Estimates, from a fitted model

# ML-estimated bandgap [electron volts]; ML-estimated shear modulus [GPa]; ML-estimated Debye θ [K]; ML-estimated static dielectric constant; ML-estimated volume per atom [Å³ per atom]
Na$_3$VZn$_3$Se$_7$, 1.59 13.6 200 11 23.9
Cs4Re6S12.48Se0.52, 0.85 15.7 170 11 25.9
Yb(AlSe2)3, 2.04 19.5 220 11 25.1
BaTi$_{0.67}$Zr$_{0.33}$O$_3$, 3.21 94 480 150 13.46
AsClHg$_3$Se$_4$, 2.15 13.4 140 22 26.4
K$_2$LaAgCl$_6$, 4.79 9.1 180 9 29.0
CaP$_2$, 1.44 33.0 400 15 20.9
Sr3P4IrO15, 2.40 36.7 410 8 13.12